Compound & Space group & Theory & Result \\
\hline
orthorhombic Sr3GeTe4 & Pmn21, orthorhombic & ML-r2SCAN+rVV10 & electron effective mass along c 0.53 m_0 \\
monoclinic K3LiHf2O6 & C2/m, monoclinic & ML-r2SCAN shifted to the HSE06 gap & coefficient of direct absorption for 589 nm light 0.0 per μm \\
Sc2NiGa & Amm2 & ML-r²SCAN & solar absorptance of an opaque sample 41.6 % \\
Mg4Cr12Cu9Ge6 & P21/m & ML-r²SCAN & max. plasma freq. 2.64 eV \\
cubic Pd4As3 & I-43d, cubic & ML-r²SCAN & intensity reflection coefficient at 633 nm 64.5 % \\
hexagonal CeMgCd & P-62m, hexagonal & ML-r²SCAN & worst-axis ρ0λ 38.3 ×10⁻¹⁶ Ω m² \\
hexagonal VGa2 & P6222, hexagonal & ML-r²SCAN & phonon free energy at 600 K -136 meV atom⁻¹ \\
triclinic Mg3Mn2V2CuSi3W5 & P-1, triclinic & ML-r²SCAN & worst-axis ρ0λ 58 ×10⁻¹⁶ Ω m² \\
rhombohedral Sc3GaO6 & R3, rhombohedral & ML-r²SCAN & predicted smallest direct band-gap energy Eg,dir 4.99 eV \\
tetragonal NbPt2Mg & I4/mmm, tetragonal & ML-r²SCAN & Pugh's ratio B/G 2.45 \\
Sr6LaScTe3Se6 & Cmcm & ML-r²SCAN & r2SCAN gap without SOC 1.68 eV \\
monoclinic Y3Ni4Zn2 & C2/m, monoclinic & ML-r²SCAN & cell volume per atom 17.5 Å3/atom \\
Zr3TiB4 & R-3m & ML-r²SCAN & bare intraband plasma frequency ħω_p 3.49 eV \\
AgBr(100) (Fm-3m) grown on Cu2CdSnS4(001) (I-42m) & - & ML-r2SCAN+rVV10 & interface dipole potential step ΔV 0.37 eV \\
triclinic Hf6Nb6Zn4InSn & P-1, triclinic & ML-r²SCAN & solar absorptance of an opaque sample 40.8 % \\
tetragonal MnFeAl4Ga2 & P4/mmm, tetragonal & ML-r²SCAN & width of the hyperbolic frequency range 0.000 eV \\